Estimated by a model fitted to DFT

| Formula | Functional | Remark | W_sep [J/m^2] |
|---|---|---|---|
| cubic YZn (111)/B35 CoSn (10-10) junction | surrogate r²SCAN+rVV10 | - | 3.07 |
| 3C-Ag (100)/CaF2-type NiSi2 (111) junction | surrogate r²SCAN+rVV10 | - | 2 |
| cubic HfRu (100)/hexagonal Li3As (0001) junction | surrogate r²SCAN+rVV10 | this method failed a lab check: work of separation | 1.97 |
| Mo (110) in contact with CaSnO3 (001) | surrogate r²SCAN+rVV10 | this method failed a lab check: a work of adhesion's change between two substrates | 3.47 |
| F-43m CuBr(110) on I41/a SrAu2O4(110) | surrogate r²SCAN+rVV10 | - | 0.92 |
| Ni(111) on Al-ended Nb2AlC(0001) (211 MAX structure) | surrogate r²SCAN+rVV10 | this method has passed no lab check, and failed one on pairs that react | 4.54 |
| cubic Sc3InN (111)/NaCl-type PaN (111) junction | surrogate r²SCAN+rVV10 | - | 3.64 |
| Nb (110) in contact with MoC (10−11) | surrogate r²SCAN+rVV10 | this method has passed no lab check, and failed one on pairs that react | 4.73 |
| cubic MgPd (111)/face-centered cubic Pt (110) junction | surrogate r²SCAN+rVV10 | - | 4.19 |
| hexagonal Hf (10-10)/orthorhombic SrCaSi (100) junction | surrogate r²SCAN+rVV10 | this method failed a lab check: work of separation | 1.73 |
| 3C-Ag (111)/body-centered cubic W (110) junction | surrogate r²SCAN+rVV10 | - | 3.14 |
| Ti(0001) on GaN(11−20) (wurtzite structure) | surrogate r²SCAN+rVV10 | this method failed its lab check | 3.58 |
| Mg (0001) in contact with BiOCl (001) | surrogate r²SCAN+rVV10 | this method failed a lab check: a work of adhesion's change between two substrates | 0.33 |
| cubic SrPd2 (100)/cubic KMgF3 (100) junction | surrogate r²SCAN+rVV10 | this method failed a lab check: work of separation | 0.89 |
| Co (0001) in contact with N-terminated tungsten carbide-structured TaN (0001) | surrogate r²SCAN+rVV10 | this method has passed no lab check, and failed one on pairs that react | 3.7 |
| orthorhombic RbO (001)/antifluorite K2Te (110) junction | surrogate r²SCAN+rVV10 | - | 0.23 |
| hexagonal GaN (10-10)/tetragonal MgSiAs2 (100) junction | surrogate r²SCAN+rVV10 | - | 1.76 |
| tetragonal TiAlN2 (001) [rock salt (100)]/cubic Co2MnGa (111) junction | surrogate r²SCAN+rVV10 | - | 3.64 |
| Fm-3m NbN(100) on I4/mcm Ba3TiS5(001) | surrogate r²SCAN+rVV10 | this method failed a lab check: work of separation | 0.9 |
| mullite-type Bi2Al4O9 (100)/cubic GaAs (110) junction | surrogate r²SCAN+rVV10 | - | 0.63 |
| monoclinic Co2Al9 (001)/cubic Ir (100) junction | surrogate r²SCAN+rVV10 | - | 7.12 |
| C2/m CoGe(100) on P43212 ZnP2(001) | surrogate r²SCAN+rVV10 | this method failed a lab check: work of separation | 1.68 |
| Na (110) in contact with CaZrO3 (001) | surrogate r²SCAN+rVV10 | this method failed a lab check: a work of adhesion's change between two substrates | 0.62 |
| Cmcm Fe3Al2Si4(010) on P-6m2 WC(10-11) | surrogate r²SCAN+rVV10 | - | 4.33 |
| tetragonal CuAu (101)/tetragonal Ta2Ni (110) junction | surrogate r²SCAN+rVV10 | - | 4.16 |
| I41md TaAs(101) on Cmce Ga(001) | surrogate r²SCAN+rVV10 | - | 1.85 |
| P63/mmc Ti3Al(10-10) on P-3m1 CaMg2Sb2(10-11) | surrogate r²SCAN+rVV10 | this method failed a lab check: work of separation | 1.66 |
| ε-Ni3N (11-21)/orthorhombic InSbS3 (001) junction | surrogate r²SCAN+rVV10 | this method failed a lab check: work of separation | 1.6 |
| R-3m NaRhO2(10-14) on F-43m HfPdSn(100) | surrogate r²SCAN+rVV10 | - | 1.93 |
| Ga (010) in contact with Re-terminated ReB2 (0001) | surrogate r²SCAN+rVV10 | this method has passed no lab check, and failed one on pairs that react | 3.63 |
| cubic BeSe (110)/high-temperature hexagonal BaAl2O4 (0001) junction | surrogate r²SCAN+rVV10 | - | 1.06 |
| P6/mmm VB2(10-11) on Pbcn CaB2O4(001) | surrogate r²SCAN+rVV10 | this method failed a lab check: work of separation | 0.66 |